# Machine-learning estimates for known or invented materials (not simulated directly)

We ran ML-HSE on an Al2 Ba1 Mn1 O5(100) slab [P2₁/c, no. 14] (from the bulk band edges) and found that its valence band maximum below the vacuum level is 4.00 eV.
We ran ML-RPBE on a Ga1 Se1 Si1(213̄0) slab [P6₃mc, no. 186] and found that its C adsorption energy (RPBE) is 3.67 eV.